Approximate values from a learned model (not simulated directly).

[ML-r2SCAN+rVV10 with HSE06 band edges] Hf (0001)/SiSe2 (010) Schottky contact (remark: this method failed a lab check): φ_Bn = 1.32 eV
[ML-r2SCAN+rVV10 with HSE06 band edges] TiAlN2 (001) [rock salt (100)]/BaHfN2 (001) Schottky contact (remark: this method failed a lab check): φ_Bn = -0.05 eV
[ML-r2SCAN+rVV10 with HSE06 band edges] Im-3m Na(110) on Fm-3m SiSn(110) (remark: this method failed a lab check): φ_Bn = 0.46 eV
[ML-r2SCAN+rVV10 with HSE06 band edges] I41md TaP(001) on Fm-3m BaF2(110) (remark: this method failed a lab check): φ_Bn = 1.69 eV
[ML-r2SCAN+rVV10 with HSE06 band edges] WC (10-10)/Ga7Te10 (01-12) Schottky contact (remark: this method failed a lab check): φ_Bn = 0.89 eV
[ML-r2SCAN+rVV10 with HSE06 band edges] NiSb (10-11)/CaZn2P2 (0001) Schottky contact (remark: this method failed a lab check): φ_Bn = 0.97 eV
[ML-r2SCAN+rVV10 with HSE06 band edges] CoSi2 (111)/KNO3 (11-20) Schottky contact (remark: this method failed a lab check): φ_Bn = 0.92 eV
[ML-r2SCAN+rVV10 with HSE06 band edges] ZrSi2 (021)/PdS2 (001) Schottky contact (remark: this method failed a lab check): φ_Bn = 0.38 eV
[ML-r2SCAN+rVV10 with HSE06 band edges] Sb (0001)/BiNbO4 (010) Schottky contact (remark: this method failed a lab check): φ_Bn = 2.18 eV
[ML-r2SCAN+rVV10 with HSE06 band edges] Pt6Si5 (001)/Sb2Se3 (100) Schottky contact (remark: this method failed a lab check): φ_Bn = 0.59 eV
[ML-r2SCAN+rVV10 with HSE06 band edges] HfN (100)/monoclinic ZrO2 (11-1) Schottky contact (remark: this method failed a lab check): φ_Bn = 0.60 eV
[ML-r2SCAN+rVV10 with HSE06 band edges] Pd (100)/Mg3NF3 (100) Schottky contact (remark: this method failed a lab check): φ_Bn = 2.96 eV
[ML-r2SCAN+rVV10 with HSE06 band edges] RuO2 (110)/Ag3PS4 (010) Schottky contact (remark: this method failed a lab check): φ_Bn = 1.56 eV
[ML-r2SCAN+rVV10 with HSE06 band edges] Pnma TiB(001) on R-3m KBiS2(10-14) (remark: this method failed a lab check): φ_Bn = -0.22 eV
[ML-r2SCAN+rVV10 with HSE06 band edges] cubic NbN (100)/BAs (110) Schottky contact (remark: this method failed a lab check): φ_Bn = 1.58 eV
[ML-r2SCAN+rVV10 with HSE06 band edges] PtSb (10-10)/SiO2 (101) (I-42d) Schottky contact (remark: this method failed a lab check): φ_Bn = 3.51 eV
[ML-r2SCAN+rVV10 with HSE06 band edges] Ti5Se4 (110)/In2Se3 (10-10) Schottky contact (remark: this method failed a lab check): φ_Bn = 0.37 eV
[ML-r2SCAN+rVV10 with HSE06 band edges] Au (100)/RbLaSe2 (10-14) Schottky contact (remark: this method failed a lab check): φ_Bn = 1.15 eV
[ML-r2SCAN+rVV10 with HSE06 band edges] Co2MnGe (110)/CaZn2P2 (0001) Schottky contact (remark: this method failed a lab check): φ_Bn = 0.70 eV
[ML-r2SCAN+rVV10 with HSE06 band edges] ScNi2 (111)/Mg3P2 (110) Schottky contact (remark: this method failed a lab check): φ_Bn = 0.30 eV
[ML-r2SCAN+rVV10 with HSE06 band edges] P63/mmc Be(0001) on C2/c SnNb2O6(001) (remark: this method failed a lab check): φ_Bn = 0.47 eV
[ML-r2SCAN+rVV10 with HSE06 band edges] P-3m1 PtSe2(0001) on I4/mmm SnF4(001) (remark: this method failed a lab check): φ_Bn = 0.01 eV
[ML-r2SCAN+rVV10 with HSE06 band edges] Re (10-11)/CuScS2 (11-20) Schottky contact (remark: this method failed a lab check): φ_Bn = 0.54 eV
[ML-r2SCAN+rVV10 with HSE06 band edges] Ti2AlC (0001)/HgCdTe2 (001) [zincblende (100)] Schottky contact (remark: this method failed a lab check): φ_Bn = -0.39 eV
[ML-r2SCAN+rVV10 with HSE06 band edges] α-W (110)/ilmenite-type CaSnO3 (0001) Schottky contact (remark: this method failed a lab check): φ_Bn = 0.16 eV
[ML-r2SCAN+rVV10 with HSE06 band edges] Ti (10-11)/cubic BN (110) Schottky contact (remark: this method failed a lab check): φ_Bn = 3.18 eV
[ML-r2SCAN+rVV10 with HSE06 band edges] SrNbO3 (101)/hexagonal CdS (10-10) Schottky contact (remark: this method failed a lab check): φ_Bn = -0.12 eV
[ML-r2SCAN+rVV10 with HSE06 band edges] P6/mmm YGa2(10-11) on P21/c As2Se3(010) (remark: this method failed a lab check): φ_Bn = 1.08 eV
[ML-r2SCAN+rVV10 with HSE06 band edges] Ni2In3 (10-10)/Ta3N5 (001) Schottky contact (remark: this method failed a lab check): φ_Bn = 0.42 eV
[ML-r2SCAN+rVV10 with HSE06 band edges] TaSi2 (10-10)/hexagonal MoTe2 (0001) Schottky contact (remark: this method failed a lab check): φ_Bn = 0.33 eV
[ML-r2SCAN+rVV10 with HSE06 band edges] In (001)/ilmenite-type CaSnO3 (0001) Schottky contact (remark: this method failed a lab check): φ_Bn = 0.88 eV
[ML-r2SCAN+rVV10 with HSE06 band edges] ZrRh3 (110)/Y3Al5O12 (110) Schottky contact (remark: this method failed a lab check): φ_Bn = 2.14 eV